Machine-learning estimates, not calculations

| Compound | Symmetry | System | Method | Result |
|---|---|---|---|---|
| 3C-SiC | - | Sn substituting Si and migrating via a Si vacancy in the 0 charge state | estimated r2SCAN | migration energy 4.96 eV |
| GeO2 | P42/mnm | interstitial Cr atom with charge 0, rutile | ML-estimated HSE06 | migration barrier 1 eV |